{"compound": "amorphous Si0.616C0.384:H (14 at.% H, 2.672 g/cm3)", "method": "ML-r²SCAN+rVV10", "remark": "a learned potential made the glass", "mean bond length [Å]": 1.999}
{"compound": "amorphous Ca67Mg33", "method": "ML-r2SCAN", "remark": "a learned potential made the glass", "mean bond length [Å]": 3.551}
{"compound": "amorphous Ta-Si-O-N (cation ratio Ta:Si = 67:33, N/(N+O) = 0.45)", "method": "ML-r²SCAN+rVV10", "remark": "a learned potential made the glass", "mean bond length [Å]": 1.946}
{"compound": "amorphous La-Mg-O-N (cation ratio La:Mg = 91:9, N/(N+O) = 0.1)", "method": "ML-r²SCAN+rVV10", "remark": "a learned potential made the glass", "mean bond length [Å]": 2.423}